ML-r2SCAN + spin-orbit coupling gives SrLu2F8 in C2/m an energy separation of the spin-split valence bands of 0.00 meV. ML-r2SCAN + spin-orbit coupling gives triclinic C9H16B9NS in P-1, no. 2 an energy separation of the spin-split valence bands of 0.00 meV. ML-r2SCAN + spin-orbit coupling predicts that RbNaZn2P2 in P-3m1 has an energy separation of the spin-split valence bands of 0.00 meV. ML-r2SCAN + spin-orbit coupling predicts that triclinic RaAs2O6 in P1, no. 1 has an energy separation of the spin-split valence bands of 2.55 meV. ML-r2SCAN + spin-orbit coupling predicts that RhSbTe in P213 has an energy separation of the spin-split valence bands of 59.69 meV. ML-r2SCAN + spin-orbit coupling gives RbAg2GaF6 in R-3 an energy separation of the spin-split valence bands of 0.00 meV. ML-r2SCAN + spin-orbit coupling gives rhombohedral RbCsCa2Cl6 in R3, no. 146 an energy separation of the spin-split valence bands of 1.91 meV. ML-r2SCAN + spin-orbit coupling gives hexagonal Rb2TiF6 (rubidium hexafluorotitanate) in P6_3mc, no. 186 an energy separation of the spin-split valence bands of 0.01 meV. ML-r2SCAN + spin-orbit coupling gives monoclinic KPN2 in C2/c, no. 15 an energy separation of the spin-split valence bands of 0.00 meV. ML-r2SCAN + spin-orbit coupling gives monoclinic Na2GaH5 in C2/c, no. 15 an energy separation of the spin-split valence bands of 0.00 meV. ML-r2SCAN + spin-orbit coupling gives rhombohedral Pb7SeBr12 in R-3, no. 148 an energy separation of the spin-split valence bands of 0.00 meV. ML-r2SCAN + spin-orbit coupling predicts that Si8H10CdFN5O2S2 in P21 has an energy separation of the spin-split valence bands of 0.09 meV. ML-r2SCAN + spin-orbit coupling gives monoclinic SrSe3O10 in P2_1/c, no. 14 an energy separation of the spin-split valence bands of 0.00 meV. ML-r2SCAN + spin-orbit coupling gives tetragonal Cs2NbI4Cl2 in I4/mmm, no. 139 an energy separation of the spin-split valence bands of 0.00 meV. ML-r2SCAN + spin-orbit coupling predicts that monoclinic Nb3O7Cl in Cm, no. 8 has an energy separation of the spin-split valence bands of 0.43 meV. ML-r2SCAN + spin-orbit coupling gives orthorhombic C2H8I3NSn in Pna2_1, no. 33 an energy separation of the spin-split valence bands of 4.85 meV. ML-r2SCAN + spin-orbit coupling predicts that cubic SPSn in P2_13, no. 198 has an energy separation of the spin-split valence bands of 16.26 meV. ML-r2SCAN + spin-orbit coupling gives Ag6(SO4)2ClF in Fm-3m an energy separation of the spin-split valence bands of 0.00 meV. ML-r2SCAN + spin-orbit coupling predicts that hexagonal B2O3 (boron oxide) in P6_3/mmc, no. 194 has an energy separation of the spin-split valence bands of 0.00 meV. ML-r2SCAN + spin-orbit coupling gives monoclinic LaAgTeSe in P2_1/c, no. 14 an energy separation of the spin-split valence bands of 0.00 meV. ML-r2SCAN + spin-orbit coupling predicts that monoclinic RbSb in P2_1/c, no. 14 has an energy separation of the spin-split valence bands of 0.00 meV. ML-r2SCAN + spin-orbit coupling gives orthorhombic Ba7SrV16O48 in Pbam, no. 55 an energy separation of the spin-split valence bands of 0.00 meV. ML-r2SCAN + spin-orbit coupling gives monoclinic RbCO2Cl4 in C2/c, no. 15 an energy separation of the spin-split valence bands of 0.00 meV. ML-r2SCAN + spin-orbit coupling gives monoclinic SrTl2F8 in C2/m, no. 12 an energy separation of the spin-split valence bands of 0.00 meV.